Task: estimate the ML-HSE result for Li on Zn's site in Zn3BeS4 [I-42m] (remark: further charges may be stable).
Answer: transition level below conduction band (0/-1) 3.7 eV

Q: What does ML-HSE give for Hg vacancy in HgS [R3m] (remark: further charges may be stable)?
A: The transition level below conduction band (0/-1) is 0.2 eV.

Q: What does ML-DD-RSH-CAM give for a sulfur-site vacancy ($\mathrm{V_{S}}$) in In2 S5 Zn2 [No. 160] (remark: further charges may be stable)?
A: The transition level below conduction band (0/-1) is 0.3 eV.

Task: estimate the ML-r2SCAN+rVV10 with HSE06 band edges result for carbon substituting for oxygen ($\mathrm{C_{O}}$) in rock-salt radium oxide (remark: further charges may be stable).
Answer: transition level below conduction band (0/-1) 0.6 eV